| Compound | Functional | Remark | Conduction band offset (insulator minus the semiconductor) [eV] |
|---|---|---|---|
| amorphous Dy0.8Mg0.2O1.4 on monolayer WS2 | ML-r2SCAN with hybrid band edges | a learned potential made the glass; this method failed a lab check; 4f levels left out | 3.0 |